Estimated by a model fitted to DFT

* 4H-SiC (P6$_{3}$mc), tin–vacancy pair moving on the carbon sublattice, q=0: estimated r2SCAN migration barrier 5.91 eV
* tetragonal ZrO$_{2}$ (P4$_{2}$/nmc), iron diffusing interstitially, q=+4: ML-r2SCAN migration barrier 2.26 eV
* GaP (F-43m), N migration by the interstitial mechanism, zinc-blende, charge -1: estimated r2SCAN migration barrier 1.52 eV
* In2O3 (Ia-3), N migration by the interstitial mechanism, bixbyite, charge +1: ML-r2SCAN migration barrier 1.68 eV
* θ-Al$_{2}$O$_{3}$ (C2/m), arsenic diffusing interstitially, q=+1: estimated HSE06 migration barrier 0.43 eV
* diamond-cubic C (Fd$\bar{3}$m), chlorine–vacancy pair moving on the carbon sublattice, q=+1: surrogate HSE06 migration barrier 7.81 eV
* bixbyite Sc$_{2}$O$_{3}$ (Ia$\bar{3}$), bismuth diffusing interstitially, q=+5: surrogate r2SCAN migration barrier 2.34 eV
* zinc-blende ZnTe (F$\bar{4}$3m), lanthanum–vacancy pair moving on the zinc sublattice, q=-1: ML-predicted r2SCAN migration barrier 1.67 eV
* rock-salt MgO (Fm$\bar{3}$m), gold diffusing interstitially, q=+3: estimated HSE06 migration barrier 1.62 eV
* polar orthorhombic HfO$_{2}$ (Pca2$_{1}$), phosphorus diffusing interstitially, q=+1: ML-predicted r2SCAN migration barrier 1.08 eV
* BeO (P63mc), Ge migration by the interstitial mechanism, wurtzite, charge +4: surrogate r2SCAN migration barrier 2.76 eV
* diamond-cubic Ge (Fd$\bar{3}$m), palladium diffusing interstitially, q=+2: estimated r2SCAN migration barrier 0.44 eV
* ZnSe (F-43m), Ru migration by the interstitial mechanism, zinc-blende, charge +1: surrogate r2SCAN migration barrier 0.67 eV
* NiSi2 (Fm-3m), W migration by the vacancy mechanism, fluorite-type, on Ni's site, paired with a vacancy of Ni: ML-r2SCAN migration barrier 3.24 eV
* rhombohedral AlLaO$_{3}$ (R$\bar{3}$c), silicon diffusing interstitially, q=+2: ML-r2SCAN migration barrier 1.61 eV
* zircon-type ZrSiO$_{4}$ (I4$_{1}$/amd), selenium–vacancy pair moving on the oxygen sublattice, q=-2: ML-HSE06 migration barrier 4.46 eV